Estimates, from a fitted model

For each compound: ML-estimated band gap [electronvolts]; ML-estimated thermal conductivity λ [W/(cm K)]
CrTlP$_2$S$_6$ 1.46, 0.0131
MoCdSr$_2$O$_6$ 2.71, 0.0212
Ba$_2$As$_{1.84}$Ce$_{0.16}$Se$_5$ (P2$_1$) 1.45, 0.0053
In0.98Al0.02Ag1.75Sb5.75Se11 0.95, 0.0054
Te$_{0.99}$Se$_{0.01}$ 0.35, 0.0173
TlY$_3$F$_{10}$ 7.05, 0.0161
Al$_{1.92}$Mn$_{0.08}$Ru 0.41, 0.076
AgTlLa$_2$Se$_4$ 1.79, 0.0080
In$_4$Sr$_5$Te$_4$S$_7$ (Imm2) 2.13, 0.0074
PbZr$_{0.6}$Hf$_{0.4}$O$_3$ 3.53, 0.0154
Ta$_3$KSe$_2$O$_{12}$ (P-3m1) 3.97, 0.0216
SiTe$_3$H$_9$Cl (P2$_1$/m) 3.66, 0.0143
Mg0.95Co0.05GaMo4O7 0.86, 0.0451
Al$_6$Mg$_4$SeO$_{12}$ 5.95, 0.077
Cs$_{0.9}$Na$_{0.1}$I 5.76, 0.0062
Ba$_2$SbAlSe$_5$ 2.07, 0.0054
MgMnSm$_2$O$_6$ (P2$_1$/c) 2.39, 0.0272
CuBi$_2$O$_6$ 1.13, 0.063
BV(TeO4)2 2.72, 0.0192
Re$_3$Ba$_5$FO$_{15}$ 3.04, 0.0145
Ga$_{1.94}$Cu$_{0.06}$O$_3$ 4.52, 0.106
Zn1.25Ru0.75TeMoO7 2.52, 0.0150
Li$_{0.91}$Zn$_{0.09}$NbO$_3$ 3.79, 0.0324
Bi$_3$Y$_2$S$_7$Br 1.37, 0.0072